Crystal  Space group  System  Functional  Remark  Result
junction between In0.625Al0.3125Ga0.0625P and InxAl1−xP (x = 0.1875) (substrate: InP(001))  -  -  ML-HSE06 + SOC  this method failed a lab check  valence band offset (first layer relative to the second layer) 0.06 eV
Ti5Fe2GeC5  #123  (001) slab  ML-r²SCAN  -  vacuum work function 4.75 eV
Hf3Si4Se2  #139  -  ML-HSE06  -  predicted E_gap 0.00 eV
Li2MgSiS4  #3  Al-on-Si substitution  ML-HSE06  further charges may be stable  (0/−1) charge transition level above the VBM 0.85 eV
Li2HfW3O12  #166  -  ML-HSE06  -  predicted E_gap 4.02 eV
glassy La–In–O (23.2 at.% La, 16.8 at.% In and 60 at.% O)  -  -  ML-r2SCAN with HSE06's shift  a learned potential made the glass; this method failed a lab check  predicted Tauc gap 3.60 eV
Hf2TiRu3  P4/mmm  -  ML-r²SCAN  -  intrinsic resistivity at 300 K 6.1 uOhm cm
junction between GaAs1−xSbx (x = 0.375) and GaP (substrate: InP(001))  -  -  ML-HSE06 + SOC  this method failed a lab check  valence band offset (first layer relative to the second layer) 0.39 eV